Surrogate-model predictions

We ran ML-r2SCAN+rVV10 on Fm-3m Cu(111) on Pmc21 AlGaN2(100) [wurtzite (11-20)] (remark: this method failed a lab check: work of separation) and found that its W_sep is 1.8 J m-2.

We ran ML-r2SCAN+rVV10 on trigonal Ta2C(01-11)/TiSi2(010) [Fddd] and found that its W_sep is 3.3 J m-2.